Machine-learning estimates, not calculations

We ran ML-predicted hybrid DFT (HSE06) on a nitrogen vacancy neighboring the vanadium interstitial in wurtzite GaN (space group P6_3mc, no. 186) (remark: shallow levels aren't counted) and found that its (0/1+) defect level above the top of the valence band is 2.56 eV. We ran surrogate hybrid DFT (HSE06) on the Li_{Y}–O_{i} complex in bixbyite Y2O3 (remark: shallow levels aren't counted) and found that its (1+/2+) defect level above the top of the valence band is 0.55 eV. When the Br_{O}–V_{Hf} complex in m-HfO2 is calculated with estimated hybrid DFT (HSE06) (remark: shallow levels aren't counted), the (1−/1+) defect level above the top of the valence band is 1.74 eV. When the Al_{Si}–F_{C} complex in 4H-SiC is calculated with surrogate hybrid DFT (HSE06) (remark: shallow levels aren't counted), the (0/2+) defect level above the top of the valence band is 1.56 eV. We ran estimated hybrid DFT (HSE06) on the B_{C}–V_{C} complex in diamond (C) (remark: shallow levels aren't counted) and found that its (0/1+) defect level above the top of the valence band is 0.94 eV. We ran estimated hybrid DFT (HSE06) on the Ti_{Zn}–Cr_{i} complex in wurtzite ZnO (remark: shallow levels aren't counted) and found that its (1+/2+) defect level above the top of the valence band is 2.18 eV. When the Br_{S}–V_{S} complex in 2H-MoS2 is calculated with ML-predicted hybrid DFT (HSE06) (remark: shallow levels aren't counted), the (1−/0) defect level above the top of the valence band is 1.05 eV. We ran ML-predicted hybrid DFT (HSE06) on the Be_{Zr}–Mg_{Zr} complex in HfZrO4 (space group Pc, no. 7) (alloy in an ordered configuration) (remark: shallow levels aren't counted) and found that its (0/1+) defect level above the top of the valence band is 0.69 eV. We ran estimated hybrid DFT (HSE06) on Cl on O's site next to interstitial Mn in hexagonal La2O3 (space group P-3m1) (remark: shallow levels aren't counted) and found that its (1+/2+) defect level above the top of the valence band is 3.35 eV. When the F_{O}–La_{Be} complex in wurtzite BeO (space group P6_3mc, no. 186) is calculated with estimated hybrid DFT (HSE06) (remark: shallow levels aren't counted), the (4−/3−) defect level above the top of the valence band is 9.49 eV. When the Si_{Ga}–Li_{i} complex in ZB GaAs is calculated with surrogate hybrid DFT (HSE06) (remark: shallow levels aren't counted), the (0/2+) defect level above the top of the valence band is 1.22 eV. When Sn on W's site next to Zr on W's site in 2H-WS2 (space group P63/mmc) is calculated with surrogate hybrid DFT (HSE06) (remark: shallow levels aren't counted), the (1−/0) defect level above the top of the valence band is 0.1 eV. We ran ML-estimated hybrid DFT (HSE06) on the Li_{Al}–P_{O} complex in sapphire (Al2O3) (remark: shallow levels aren't counted) and found that its (0/1+) defect level above the top of the valence band is 3.01 eV. When the Zr_{Si}–Na_{i} complex in β-Si3N4 is calculated with ML-estimated hybrid DFT (HSE06) (remark: shallow levels aren't counted), the (3−/1−) defect level above the top of the valence band is 5.7 eV. We ran ML-predicted hybrid DFT (HSE06) on Li on Ga's site next to Li on Ga's site in zinc-blende GaP (space group F-43m) (remark: shallow levels aren't counted) and found that its (3−/2−) defect level above the top of the valence band is 0.98 eV. When the Ge_{Ga}–K_{Ga} complex in beta-Ga2O3 (space group C2/m, no. 12) is calculated with ML-estimated hybrid DFT (HSE06) (remark: shallow levels aren't counted), the (1−/0) defect level above the top of the valence band is 1.25 eV. When the Cu_{i}–H_{i} complex in low quartz (SiO2) is calculated with estimated hybrid DFT (HSE06) (remark: shallow levels aren't counted), the (2+/3+) defect level above the top of the valence band is 0.67 eV. When Cl on As's site next to Zr on Al's site in zinc-blende AlAs (space group F-43m) is calculated with estimated hybrid DFT (HSE06) (remark: shallow levels aren't counted), the (1+/2+) defect level above the top of the valence band is 0.84 eV. We ran surrogate hybrid DFT (HSE06) on F on O's site next to W on Hf's site in HfSiO4 (space group I41/amd) (remark: shallow levels aren't counted) and found that its (4−/3−) defect level above the top of the valence band is 6.72 eV. When the Ge_{Cu}–Y_{Cu} complex in Cu2O (space group Pn-3m, no. 224) is calculated with ML-predicted hybrid DFT (HSE06) (remark: shallow levels aren't counted), the (1+/2+) defect level above the top of the valence band is 0.8 eV. We ran surrogate hybrid DFT (HSE06) on the F_{O}–In_{Zr} complex in m-ZrO2 (remark: shallow levels aren't counted) and found that its (0/1+) defect level above the top of the valence band is 0.34 eV. When a substitutional selenium dopant neighboring the vanadium interstitial in diamond-cubic Ge (space group Fd-3m, no. 227) is calculated with ML-predicted hybrid DFT (HSE06) (remark: shallow levels aren't counted), the (2+/3+) defect level above the top of the valence band is 0.04 eV. We ran ML-estimated hybrid DFT (HSE06) on the Se_{F}–H_{i} complex in CaF2 (space group Fm-3m, no. 225) (remark: shallow levels aren't counted) and found that its (2−/0) defect level above the top of the valence band is 7.31 eV. When Ca on Sn's site next to Si on Sn's site in rutile SnO2 (space group P42/mnm) is calculated with ML-estimated hybrid DFT (HSE06) (remark: shallow levels aren't counted), the (1−/0) defect level above the top of the valence band is 1.08 eV.